Surrogate-model predictions

When Lu(0001) [P63/mmc]/V2AlC(0001) [P63/mmc] is calculated with ML-estimated r2SCAN+rVV10, the work of separation W_sep is 3.74 J/m^2.

We ran ML-estimated r2SCAN+rVV10 on Ti(10-10) [P63/mmc]/InN(11-20) [P63mc] (remark: this method failed a lab check: work of separation) and found that its work of separation W_sep is 4.5 J/m^2.

When P-4m2 InGaAs2(001) [zincblende (100)] on Fd-3m C(100) is calculated with ML-estimated r2SCAN+rVV10, the work of separation W_sep is 2.85 J/m^2.

We ran ML-estimated r2SCAN+rVV10 on SrNbO3(010) [Pnma]/KMgH3(100) [Pm-3m] (remark: this method failed a lab check: work of separation) and found that its work of separation W_sep is 1.09 J/m^2.

When HfTe2(0001) [P-3m1]/As2Te3(100) [C2/m] is calculated with ML-estimated r2SCAN+rVV10 (remark: this method failed a lab check: work of separation), the work of separation W_sep is 0.21 J/m^2.

When PtSb(10-10) [P63/mmc]/Al(110) [Fm-3m] is calculated with ML-estimated r2SCAN+rVV10, the work of separation W_sep is 1.86 J/m^2.

When InP(110) [F-43m]/Ba2PbO4(001) [I4/mmm] is calculated with ML-estimated r2SCAN+rVV10, the work of separation W_sep is 0.81 J/m^2.

When Ag(100) [Fm-3m]/ZrW2(100) [Fd-3m] is calculated with ML-estimated r2SCAN+rVV10, the work of separation W_sep is 3.02 J/m^2.

We ran ML-estimated r2SCAN+rVV10 on Pa(110) [I4/mmm]/TaP(001) [I41md] and found that its work of separation W_sep is 4.69 J/m^2.

We ran ML-estimated r2SCAN+rVV10 on KPrS2(0001) [R-3m]/Bi2Te3(0001) [R-3m] and found that its work of separation W_sep is 0.31 J/m^2.

When Ti5Si3(10-10) [P63/mcm]/TiRu(110) [Pm-3m] is calculated with ML-estimated r2SCAN+rVV10, the work of separation W_sep is 5.06 J/m^2.

We ran ML-estimated r2SCAN+rVV10 on BaNb4O6(001) [P4/mmm]/SmRh(111) [Pm-3m] and found that its work of separation W_sep is 2.47 J/m^2.

We ran ML-estimated r2SCAN+rVV10 on a Ca(111)/SnO2(110) (rutile type) stack (remark: this method failed a lab check: a work of adhesion's change between two substrates) and found that its work of separation W_sep is 3.24 J/m^2.

When FeCo(110) [Pm-3m]/YCuS2(101) [Pnma] is calculated with ML-estimated r2SCAN+rVV10 (remark: this method failed a lab check: work of separation), the work of separation W_sep is 1.85 J/m^2.

When F-43m InSb(110) on Pnma BaCu2Se2(100) is calculated with ML-estimated r2SCAN+rVV10, the work of separation W_sep is 0.73 J/m^2.

We ran ML-estimated r2SCAN+rVV10 on W5Si3(101) [I4/mcm]/FeSe2(010) [Pnnm] (remark: this method failed a lab check: work of separation) and found that its work of separation W_sep is 2.23 J/m^2.

When CaAg(111) [Cmcm]/KBrO3(11-20) [R3m] is calculated with ML-estimated r2SCAN+rVV10 (remark: this method failed a lab check: work of separation), the work of separation W_sep is 1.7 J/m^2.

We ran ML-estimated r2SCAN+rVV10 on NiS(11-20) [R3m]/AgBr(100) [Fm-3m] (remark: this method failed a lab check: work of separation) and found that its work of separation W_sep is 0.58 J/m^2.

We ran ML-estimated r2SCAN+rVV10 on a Re(0001)/VSi2(11−21) (C40 type) stack (remark: this method has passed no lab check, and failed one on pairs that react) and found that its work of separation W_sep is 4.52 J/m^2.

We ran ML-estimated r2SCAN+rVV10 on TiN(100) [Fm-3m]/Co2B(101) [I4/mcm] and found that its work of separation W_sep is 2.43 J/m^2.

We ran ML-estimated r2SCAN+rVV10 on Mo3Si(100) [Pm-3n]/NiMnSb(111) [F-43m] and found that its work of separation W_sep is 3.75 J/m^2.

When LaCuO3(10-14) [R-3c]/CoAl2O4(110) [Fd-3m] is calculated with ML-estimated r2SCAN+rVV10 (remark: this method failed a lab check: work of separation), the work of separation W_sep is 2.83 J/m^2.

When FeCo(110) [Pm-3m]/RbDyO2(10-11) [R-3m] is calculated with ML-estimated r2SCAN+rVV10 (remark: this method failed a lab check: work of separation), the work of separation W_sep is 0.62 J/m^2.

When NbN(100) [Fm-3m]/PtSn(10-10) [P63/mmc] is calculated with ML-estimated r2SCAN+rVV10, the work of separation W_sep is 1.3 J/m^2.